compound, method, remark, result
junction between InSb0.125As0.875 and In0.375Al0.625As0.6875P0.3125 grown on InP(001), ML-HSE06 + spin-orbit coupling, this method failed a lab check, conduction band lineup (In0.375Al0.625As0.6875P0.3125 measured from InAs0.875Sb0.125) 1.0 eV
junction between In0.5Al0.5P0.6875Sb0.3125 and CdS grown on CdS0.125Se0.875(110), ML-HSE06 + spin-orbit coupling, this method failed a lab check, conduction band lineup (CdS measured from In0.5Al0.5P0.6875Sb0.3125) -0.7 eV
junction between Ga0.75Al0.25Sb and In0.125Al0.875As0.4375Sb0.5625 grown on InAs(001), ML-HSE06 + spin-orbit coupling, this method failed a lab check, conduction band lineup (In0.125Al0.875As0.4375Sb0.5625 measured from Al0.25Ga0.75Sb) 0.0 eV
junction between Ga0.4375Al0.5625N and In0.3125Ga0.6875As0.5625P0.4375 grown on GaAs(001), ML-HSE06 + spin-orbit coupling, this method failed a lab check, conduction band lineup (In0.3125Ga0.6875As0.5625P0.4375 measured from Al0.5625Ga0.4375N) -0.6 eV
junction between GaAs and AlP0.125As0.875 grown on InP(001), ML-HSE06 + spin-orbit coupling, this method failed a lab check, conduction band lineup (AlAs0.875P0.125 measured from GaAs) 0.3 eV
junction between Cd0.5625Zn0.4375Se and CdS grown on InP0.9375Sb0.0625(110), ML-HSE06 + spin-orbit coupling, this method failed a lab check, conduction band lineup (CdS measured from Zn0.4375Cd0.5625Se) -0.1 eV
junction between In0.625Ga0.375As0.4375P0.5625 and InP0.3125As0.6875 grown on InAs0.4375P0.5625(001), ML-HSE06 + spin-orbit coupling, this method failed a lab check, conduction band lineup (InAs0.6875P0.3125 measured from In0.625Ga0.375As0.4375P0.5625) -0.2 eV
In0.4375Ga0.5625As/Hg0.5Cd0.5S0.6875Se0.3125 on InP(001), ML-HSE06 + spin-orbit coupling, this method failed a lab check, conduction band lineup (Hg0.5Cd0.5S0.6875Se0.3125 measured from In0.4375Ga0.5625As) -0.4 eV